{"formula": "MgAlF₅", "sg": "C2/c, monoclinic", "xc": "ML-r2SCAN", "Fröhlich coupling constant α for electrons": 3.69}
{"formula": "film of AuGa on O-terminated diamond(110)", "xc": "ML-r2SCAN with HSE06 band edges", "remark": "this method failed a lab check", "Schottky barrier to the valence band [eV]": 1.76}
{"formula": "TbRh₂Sn₂", "sg": "I4/mmm, tetragonal", "xc": "ML-r2SCAN", "upper limit of the phonon spectrum [1/cm]": 239}
{"formula": "Mn2TaTe6", "sg": "C2/m", "xc": "ML-r2SCAN+rVV10", "vibrational Helmholtz energy A_vib at 298 K [meV/atom]": -56}